Machine-learning estimates, not calculations

α-quartz SiO2, complex of C substituting for O and a Fe interstitial
functional: ML-HSE06
remark: shallow levels aren't counted
0/-1 charge-state transition energy above the VBM: 5.63 eV

rutile SnO2, nearest-neighbor pair of a vacancy on the O site and substitutional Hf on the Sn sublattice
functional: ML-predicted HSE06
remark: shallow levels aren't counted
location of ε(+1/0) above the valence band edge: 2.71 eV

4H-SiC, Ca on C's site next to N on C's site
functional: ML-HSE06
remark: shallow levels aren't counted
location of ε(+1/0) above the valence band edge: 1.38 eV

zinc-blende GaAs, Ga_i-Li_i pair
functional: ML-HSE06
remark: shallow levels aren't counted
+2/0 level, VBM-referenced: 1.19 eV

monoclinic HfO2 (P21/c), nearest-neighbour configuration of Cu at a site normally held by Hf and S on the O sublattice
functional: ML-HSE06
remark: shallow levels aren't counted
ε(+1/-1) − E_V: 2.5 eV

hafnon, HfSiO4, nearest-neighbour pair of substitutional La on the Hf site and the Be_Hf substitutional defect
functional: estimated HSE06
remark: shallow levels aren't counted
ε(0/-1) referenced to the valence band edge: 0.9 eV

CuAu-I ordered InGaAs2, Nb_Ga substitutional defect next to a single As atom replacing Ga, an ordered alloy
functional: ML-estimated HSE06
remark: shallow levels aren't counted
+2/+1 ionization level above the VBM: 0.32 eV

hexagonal La2O3 (P-3m1), nearest-neighbour pair of C occupying one La site and an extra Cu atom between lattice sites
functional: estimated HSE06
remark: shallow levels aren't counted
+2/0 level relative to the VBM: 3.71 eV

bulk 2H-MoS2, complex of F substituting for S and Se occupying one S site at nearest-neighbour separation
functional: ML-HSE06
remark: shallow levels aren't counted
transition level above valence band (0/-1): 1.31 eV

CaF2 (Fm-3m), single Na interstitial in the first coordination shell of a single N interstitial
functional: ML-estimated HSE06
remark: shallow levels aren't counted
transition level above valence band (+2/+1): 3.14 eV

wurtzite GaN (P63mc), F interstitial with a single Se atom replacing N as its nearest neighbour
functional: ML-predicted HSE06
remark: shallow levels aren't counted
thermodynamic +2/0 level above the valence band: 0.23 eV

monoclinic ZrO2, Ba_Zr-Nb_Zr pair
functional: ML-estimated HSE06
remark: shallow levels aren't counted
transition level for -1/-2 relative to the VBM: 4.23 eV